Compound, Symmetry, Case, Theory, Remark, Result
ZnGa2Se2S2, C2, -, ML-r²SCAN+rVV10, -, effective hole mass 0.68 m₀
amorphous As49Mg45Y6 oxynitride with 21% N, -, -, ML-DFT-r2SCAN, a learned potential made the glass, per-atom formation energy -2.13 eV/atom
Ba2OTe, P4/nmm, F_Te, ML-DFT-HSE06, further charges may be stable, (+1/0) thermodynamic transition level above the valence band edge 2.49 eV
PdBa4Si2O10, Cmce, -, ML-DFT-r2SCAN, -, conduction-band effective mass 6.7 m₀
BaGa2As2O7, Pm, -, "ML-HSE06, on the structure from r²SCAN", -, optical dielectric constant ε∞ calculated with HSE06 3.04
In2Mg3S6, C2/m, temperature: 300, ML-DFT-r2SCAN, -, "κL (avg., isotopically pure, 300 K, r2SCAN-BTE) 2.08 W/mK"
C16H32N4O8S2, P-1, -, ML-DFT-HSE06, -, electronic dielectric constant 2.52
LaSn3/AlP(001) metal-semiconductor junction, -, -, ML-DFT-r2SCAN, -, interface energy E_int 0.39 J m-2
Ti3HfO8, P-1, Mo_Hf, ML-r²SCAN with HSE06 band edges, further charges may be stable, (+1/0) thermodynamic transition level above the valence band edge 2.81 eV
AmCuBa2O6, I4/mmm, -, ML-DFT-r2SCAN, -, effective hole mass 3.21 m₀
Ba4Y5Ge2Rh4Au13, C2, -, ML-DFT-r2SCAN, -, formation enthalpy -0.76 eV/atom
NbCsO3, I4_1md, -, ML-DFT-HSE06, -, estimated band-gap energy 4.13 eV